## Ca2ZnP2 (Ibam)
ML-DFT-r2SCAN results
elastic tensor component C13: 36 GPa

## orthorhombic HfTa2Ru (Immm)
ML-DFT-r2SCAN results
modulus of elasticity: 259 GPa

## OsW17S36 (Amm2)
ML-DFT-r2SCAN results
modulus of elasticity: 87 GPa

## orthorhombic In3NS3 (Pnma)
ML-DFT-r2SCAN results
F_vib including zero-point energy at 50 K: 42 meV atom⁻¹

## monoclinic Zn16Hf7WO32 (C2/m)
ML-r²SCAN + SOC results
spin-splitting strength α in the conduction band: 0.000 eV Å

## triclinic C10H10OS (P-1), at 300 kelvin
ML-r²SCAN+rVV10 results
median mean free path Λ of thermal energy carriers: 11 nm

## C14H14Ba2S3 (P-1)
ML-r²SCAN+rVV10 shifted to the HSE06 gap results
birefringence at a wavelength of 589 nm: 0.3

## orthorhombic NaLiBi2S4 (Pmmn)
ML-DFT-HSE06 results
estimated direct band gap: 1.9 eV

## hexagonal ScYH2I4 (P-6m2)
ML-r²SCAN + SOC results
r2SCAN band gap with spin-orbit coupling: 2.0 eV

## Sc2Nb3I3O18 (Pca21)
ML-DFT-r2SCAN results
elastic tensor component C13: 37 GPa

## tetragonal SrLa4Cu5O12 (P4/m)
ML-DFT-r2SCAN results
electron effective mass in the ab plane: 2.1 m_0

## tetragonal Sc2Ga3PdPt18 (P-4m2)
ML-DFT-r2SCAN results
spectral width of the hyperbolic regime: 0.00 eV

## tetragonal Y5P4Mg (P4/mmm)
ML-DFT-r2SCAN results
elastic tensor component C12: 46 GPa

## hexagonal Na3B6H12Se4Br (P63mc)
ML-r²SCAN shifted to the HSE06 gap results
estimated optical absorption onset relative to Eg: 0.05 eV

## amorphous Hf44Zn36In20 oxide
ML-r²SCAN+rVV10 results
remark: a learned potential made the glass
mean nearest-neighbour bond distance: 2.08 Å

## monoclinic BaSr2Br4Cl2F24 (P21)
ML-DFT-r2SCAN results
estimated slope of Eg versus the natural logarithm of volume: 0.2 eV

## orthorhombic LaZn2AlSi (Imm2)
ML-DFT-r2SCAN results
ρλ product along the best axis: 25 ×10⁻¹⁶ Ω m²

## orthorhombic Ba2MgO3 (Pnma)
ML-DFT-r2SCAN results
Pugh's ratio B/G: 2.0

## triclinic GeNb3O3Br8F (P1)
ML-DFT-r2SCAN results
F_vib including zero-point energy at 298 K: -22 meV atom⁻¹

## rhombohedral InAl(LaO3)2 (R-3)
ML-DFT-HSE06 results
net magnetization: 0.00 μ_B/atom

## orthorhombic Ta2Nb (Pbcn)
ML-DFT-r2SCAN results
largest phonon band gap: 0 1/cm

## Y3AlVS7 (P63)
ML-r²SCAN and HSE06 results
highest shear-mode piezoelectric charge coefficient: 8 pC/N

## tetragonal Hf3Zr2Si3Ir6Au10 (I4mm)
ML-DFT-r2SCAN results
imaginary part of the interband dielectric function at 1 eV: 30

## tetragonal KAgCdTe2 (I-4m2)
ML-r²SCAN+rVV10 results
mh (∥ ab): 0.7 m_0